| Crystal | Theory | Remark | Valence band offset E_v(film) − E_v(substrate) [eV] |
|---|---|---|---|
| CuAlS₂(103) [I-42d] on Bi₂O₂S(110) [Pnnm] | ML-r2SCAN+rVV10 with HSE06 band edges | - | 0.5 |
| KMgF₃(110) [Pm-3m] on Sr₃Sn₂O₇(100) [Cmcm] | ML-r2SCAN+rVV10 with HSE06 band edges | - | -4.2 |
| Xe(110) [Fm-3m] on Ba₃As₁₄(010) [P2₁/c] | ML-r2SCAN+rVV10 with HSE06 band edges | - | -3.1 |
| I4/mmm Ca4Sb2O(001) on P43212 ZnP2(001) | ML-r2SCAN+rVV10 with HSE06 band edges | - | 0.8 |
| RbO(011) [Immm] on SnO₂(110) [P4₂/mnm], lattice match 3 | ML-r2SCAN+rVV10 with HSE06 band edges | - | 2.7 |
| R-3m NaN3(01-12) on P3221 CaIr2P2(0001) | ML-r2SCAN+rVV10 with HSE06 band edges | - | -2.9 |
| Pnma MoO3(100) on P-43m Cu3VSe4(100) | ML-r2SCAN+rVV10 with HSE06 band edges | - | -2.4 |
| AgScO₂(01-12) [R-3m] on CuAlO₂(11-20) [R-3m], lattice match 2 | ML-r2SCAN+rVV10 with HSE06 band edges | - | -1.0 |
| Cm AlGa3N4(010) [wurtzite (11-20)] on I-43d Th3P4(100) | ML-r2SCAN+rVV10 with HSE06 band edges | - | -1.8 |
| HfO₂(110) [Fm-3m] on CuPN₂(100) [I-42d] | ML-r2SCAN+rVV10 with HSE06 band edges | - | -2.2 |
| PbTiO₃(210) [P4mm] on SrN₆(011) [Fddd] | ML-r2SCAN+rVV10 with HSE06 band edges | - | 0.9 |
| CaAl₄O₇(110) [C2/c] on MgAl₂O₄(100) [Fd-3m], lattice match 2 | ML-r2SCAN+rVV10 with HSE06 band edges | - | 0.5 |
| SrBi₂O₄(100) [C2/m] on AlAs(110) [F-43m] | ML-r2SCAN+rVV10 with HSE06 band edges | - | -1.8 |
| R-3m B(11-20) on P4/mmm Ca3BN3(110) | ML-r2SCAN+rVV10 with HSE06 band edges | - | 0.9 |
| CuAlSe₂(103) [I-42d] on HfO₂(110) [Fm-3m] | ML-r2SCAN+rVV10 with HSE06 band edges | - | 3.1 |
| Cu₂CdGeTe₄(001) [I-42m] on CuInSe₂(110) [I-42d] | ML-r2SCAN+rVV10 with HSE06 band edges | - | 0.4 |
| LaSeF(0001) [P6₃/mmc] on Cu₂HgSiS₄(010) [Pmn2₁] | ML-r2SCAN+rVV10 with HSE06 band edges | - | 0.6 |
| BaTe(100) [Fm-3m] on BN(110) [F-43m] | ML-r2SCAN+rVV10 with HSE06 band edges | - | 2.8 |
| LiOH(001) [P4/nmm] on Ca₂SnO₄(101) [Pbam], lattice match 2 | ML-r2SCAN+rVV10 with HSE06 band edges | - | -0.9 |
| LaTaO₄(001) [P2₁/c] on HfSiO₄(101) [I4₁/amd] | ML-r2SCAN+rVV10 with HSE06 band edges | - | 0.2 |
| BaNiF₆(11-20) [R-3m] on Ba₃SiO₅(001) [I4/mcm] | ML-r2SCAN+rVV10 with HSE06 band edges | - | -3.1 |
| F-43m CdTe(100) on P4/nmm BiOF(001) | ML-r2SCAN+rVV10 with HSE06 band edges | - | 2.9 |
| MgGeP₂(001) [I-42d] on BiOI(001) [P4/nmm] | ML-r2SCAN+rVV10 with HSE06 band edges | - | 1.6 |
| Bi₂MoO₆(100) [Pca2₁] on GeSe(001) [Pnma] | ML-r2SCAN+rVV10 with HSE06 band edges | - | -2.6 |
| R-3m KDyS2(10-14) on P42/mnm TiO2(110) | ML-r2SCAN+rVV10 with HSE06 band edges | 4f levels left out | 2.0 |
| ZrO₂(001) [P4₂/nmc] on Na₂Se(110) [Fm-3m], lattice match 3 | ML-r2SCAN+rVV10 with HSE06 band edges | - | -2.3 |
| PbSe(100) [Fm-3m] on KNdTe₂(0001) [R-3m], lattice match 2 | ML-r2SCAN+rVV10 with HSE06 band edges | 4f levels left out | -1.0 |
| KMgF₃(100) [Pm-3m] on LiI(100) [Fm-3m] | ML-r2SCAN+rVV10 with HSE06 band edges | - | -4.4 |
| TlSbTe₂(10-14) [R-3m] on Ba₄Ta₂O₉(10-10) [P6₃/m] | ML-r2SCAN+rVV10 with HSE06 band edges | - | 2.0 |
| MgAl₂O₄(100) [Fd-3m] on BaSnO₃(110) [Pm-3m] | ML-r2SCAN+rVV10 with HSE06 band edges | - | -0.4 |
| PrScO₃(100) [Pnma] on CsF(100) [Fm-3m] | ML-r2SCAN+rVV10 with HSE06 band edges | 4f levels left out | 2.6 |
| I41/a CaMoO4(001) on P21/m ZrSe3(001), fit 2 | ML-r2SCAN+rVV10 with HSE06 band edges | - | -2.5 |